Estimated by a model fitted to DFT

compound, symmetry, case, theory, remark, result
cubic ZnTe, -, Fe on Zn's site next to Na on Zn's site, ML-predicted HSE06, -, "energy lowering upon pairing, Fe_Zn(0) + Na_Zn(-1) → Fe_Zn–Na_Zn(-1) 0.07 eV"
zinc-blende ZnSe, -, complex of a Li_Zn substitution and lithium at a zinc site, estimated HSE06, -, binding energy with the Fermi level at mid-gap -0.43 eV
wurtzite GaN, P63mc, Y in place of one Ga atom beside Ge on the Ga site, surrogate HSE06, -, binding energy (positive if they attract) (Fermi level at the valence band's top) 0.06 eV
InGaZnO4, P2/m, "substitutional S on the O site in the first coordination shell of the Be_i defect, an ordered alloy", ML-estimated HSE06, -, binding energy evaluated at the conduction band's bottom 0.09 eV
GaSb, -, "Ba(Ga) diffusing via V(Ga) in charge state -4, zinc-blende", estimated r2SCAN, -, migration barrier 2.33 eV
β-Si3N4, -, Al at a Si site next to a Sn_Si substitution, ML-estimated HSE06, -, "complex binding energy, Al_Si(-1) + Sn_Si(-2) → Al_Si–Sn_Si(-3) -0.82 eV"
hexagonal La2O3, -, S at a site normally held by O and Sr on the La sublattice side by side, surrogate HSE06, -, defect-pair binding energy for S_O(+4) + Sr_La(-1) → S_O–Sr_La(+3) 1 eV
monoclinic HfO2, -, first-neighbour pair formed by a single Fe interstitial and substitutional P on the Hf site, ML-HSE06, -, pair binding energy for a Fermi level at the host's own trapped hole's level 0.39 eV
germanium, -, Li_i defect directly beside substitutional Te on the Ge site, estimated HSE06, shallow levels aren't counted, energy of the +3/+1 transition above the valence band top 0.44 eV
α-Al2O3, -, nearest-neighbour pair of one As atom in place of a host Al atom and one O atom in an interstitial position, estimated HSE06, -, binding energy (positive if they attract) (between neutral defects) 2.22 eV
zinc-blende GaP, F-43m, single Na interstitial next to one Hf atom in place of a host Ga atom, surrogate HSE06, -, binding energy (positive if they attract) (Fermi level at mid-gap) -0.28 eV
Ga2O3, -, "Zn interstitial with charge 0, β-phase", estimated HSE06, -, energy barrier for diffusion (excluding formation) 0.45 eV
ZrSiO4, I41/amd, nearest-neighbour configuration of In on the Zr sublattice and C occupying one O site, ML-predicted HSE06, -, binding energy for C_O(+6) + In_Zr(-1) → C_O–In_Zr(+5) 2.31 eV
monoclinic ZrO2, P21/c, Sn occupying one Zr site immediately neighbouring an extra H atom between lattice sites, ML-estimated HSE06, -, binding energy (positive if they attract) (Sn_Zr(0) + H_i(+1) → Sn_Zr–H_i(+1)) 0.15 eV
c-Si, -, K interstitial next to interstitial Si, ML-HSE06, -, binding energy when E_F lies at the conduction band's bottom 1.2 eV
α-quartz SiO2, -, Se on O's site next to Zr on Si's site, ML-predicted HSE06, -, reaction energy gain for Se_O(+1) + Zr_Si(0) → Se_O–Zr_Si(+1) 0.8 eV